## IrMo on an amorphous ZrO2 substrate
ML-r2SCAN results
remark: a learned potential made the glass; this method failed a lab check
effective gate work function φm,eff: 4.3 eV

## Ba2Sr2LuPaAs2O5 [Cm]
ML-r2SCAN results
hole effective mass: 0.7 m_0

## KNdS2(0001)/SrN6(001) junction
ML-r²SCAN+rVV10 with HSE06 band edges results
remark: 4f levels left out
Ev(film) - Ev(substrate): 3.9 eV

## BaZn4BPO9 [P-1, #2]
ML-r2SCAN results
high-frequency dielectric constant ε∞ (r2SCAN): 3.2

## C10H16MnO9S [P21, #4]
ML-r²SCAN+rVV10 results
bulk modulus B: 22 GPa

## Sn-terminated CaSnO3(010) with an In(101) overlayer
ML-r²SCAN+rVV10 with HSE06 band edges results
Schottky barrier to the conduction band: 1.0 eV

## Sr2CoScAsO3 [P4/nmm, #129]
ML-r²SCAN+U results
unscreened plasma frequency: 2.3 eV

## Hf4Zr2FeCu3Si3 [Pmmm]
ML-r2SCAN results
unscreened plasma frequency: 2.4 eV

## Th2YGa3 [Fmmm], (111) surface
ML-r²SCAN+rVV10 results
work function Φ: 3.6 eV

## amorphous Sn55Ga24Zn21 oxide
ML-r2SCAN results
remark: a learned potential made the glass
static relative permittivity εr: 14

## BiMnIn2S6 [P-1, #2]
ML-r2SCAN results
bulk modulus B: 48 GPa

## Rb3Au3I8 [C2/c, #15]
ML-r²SCAN+rVV10 results
hole effective mass: 0.7 m_0

## Ca3LaTa8 [R3m, #160]
ML-r2SCAN results
estimated bandgap energy: 0.0 eV

## ThMo3S14 [P3m1, #156]
ML-r²SCAN+rVV10 results
formation enthalpy: -0.8 eV atom⁻¹

## Ce2NBr3 [Ibam, #72]
ML-HSE06 results
electronic dielectric constant: 4.2

## Mg3Ga5Ag7Sn3Te20 [P-1, #2]
ML-r²SCAN+rVV10 results
remark: without LO-TO splitting
maximum zone-center phonon frequency (no LO-TO splitting): 262 1/cm